Within ML-HSE06+SOC, the Hg0.4375Cd0.5625S/AlAs0.8125P0.1875 heterojunction on GaAs(110) (remark: this method failed a lab check) is found to have a CBM of AlAs0.8125P0.1875 relative to Hg0.4375Cd0.5625S of 1.17 eV. In0.375Ga0.625As0.8125P0.1875/Al0.1875Ga0.8125As0.125P0.875 on In0.25Al0.75As(001) was studied in ML-HSE06+SOC (remark: this method failed a lab check), where its CBM of Al0.1875Ga0.8125As0.125P0.875 relative to In0.375Ga0.625As0.8125P0.1875 equals 0.27 eV. the Zn0.1875Cd0.0625Mg0.75Te/MgTe heterojunction on Hg0.5Zn0.5Te(110) was studied in ML-HSE06+SOC (remark: this method failed a lab check), where its CBM of MgTe relative to Zn0.1875Cd0.0625Mg0.75Te equals 0.24 eV. the In0.5625Ga0.4375As0.8125P0.1875/AlAs0.875Sb0.125 heterojunction on GaAs(001) was studied in ML-HSE06+SOC (remark: this method failed a lab check), where its CBM of AlAs0.875Sb0.125 relative to In0.5625Ga0.4375As0.8125P0.1875 equals 0.39 eV. Within ML-HSE06+SOC, the In0.4375Ga0.5625P/GaAs0.1875Sb0.8125 heterojunction on InP(001) (remark: this method failed a lab check) is found to have a CBM of GaAs0.1875Sb0.8125 relative to In0.4375Ga0.5625P of 0.22 eV. the Si0.25Ge0.75/Al0.6875Ga0.3125As0.6875Sb0.3125 heterojunction on Si0.25Ge0.75(110) was studied in ML-HSE06+SOC (remark: this method failed a lab check), where its CBM of Al0.6875Ga0.3125As0.6875Sb0.3125 relative to Si0.25Ge0.75 equals -0.10 eV. Si0.28125Ge0.65625Sn0.0625/ZnS0.375Se0.625 on Ge(001) was studied in ML-HSE06+SOC (remark: this method failed a lab check), where its CBM of ZnS0.375Se0.625 relative to Si0.28125Ge0.65625Sn0.0625 equals -0.01 eV. the In0.6875Al0.3125P/Ge heterojunction on GaAs(001) was studied in ML-HSE06+SOC (remark: this method failed a lab check), where its CBM of Ge relative to In0.6875Al0.3125P equals -0.29 eV.